Estimates, from a fitted model

Columns: ML-estimated static permittivity; ML-estimated mean atomic volume [Å³ per atom]; ML-estimated thermal conductivity [W m⁻¹ K⁻¹]; ML-estimated fundamental band gap [eV]
Sr3CaNb2O9, 32.8, 13.88, 2.1, 3.9
RhAsO4, 9.5, 11.08, 12, 1.9
Tb2SiB2O8, 10.0, 10.42, 4.3, 6.9
La2ZnSnO6, 22.1, 13.05, 3.2, 4.2
Sr1.8Ca0.2TiO4, 47.6, 13.45, 2.3, 3.6
LiC3, 6.8, 10.05, 24, 3.3
MgNa2Ta2O7 (space group Cmcm, orthorhombic), 30.4, 12.03, 1.7, 4.2
Nd3IO4 (space group Cmcm, orthorhombic), 15.1, 19.16, 2.8, 4.5
Cs0.4Rb0.6Te2O6, 18.5, 15.28, 2.5, 1.4
Hf3GeO8, 18.9, 10.75, 4.0, 5.7
Ba2La0.05Yb0.95NbCe0.018O6.04, 34.9, 14.85, 2.8, 3.9
LaCo2O4, 15.7, 11.95, 3.5, 1.2
Rb4Sc2O5, 10.6, 19.76, 1.6, 4.2
ScFe2CoO6, 18.6, 10.35, 7.2, 1.6
Ba2LaTa2NbO11, 47.4, 14.52, 1.3, 3.7
GeC, 10.1, 11.92, 536, 2.6
GdRhO3, 16.0, 11.63, 4.8, 1.7
Ga2.1225Fe0.7075O4, 12.2, 10.61, 6.6, 2.9
HLaO7Ta2, 40.6, 12.74, 1.6, 3.9
CsTi2SmO6, 113, 13.35, 1.6, 3.4
NiGaSe2, 13.0, 20.6, 4.7, 1.0
Ca4BiB3O10, 14.7, 12.68, 1.7, 3.9
F2Se2O, 6.7, 17.28, 1.3, 2.8
Gd4O15PtSr4Zn3, 16.5, 13.62, 1.5, 3.3
K2GeTeS6, 10.0, 26.9, 0.9, 2.3
La0.18Ca0.82MnO3 (space group Pnma), 32.9, 10.69, 2.9, 1.5
Sm4W3S12, 19.5, 20.3, 2.1, 1.0
BaTi(GeTe3)3, 19.0, 32.1, 0.46, 0.40
LiMg0.82Zn0.18PO4, 7.3, 10.08, 2.7, 7.7
Pr1.57Ho0.43O3, 20.8, 16.06, 2.3, 4.4
Sr0.82Ba0.18O2H0.24, 12.3, 14.52, 1.2, 4.2
Sc2NiO4, 12.9, 11.28, 6.5, 3.4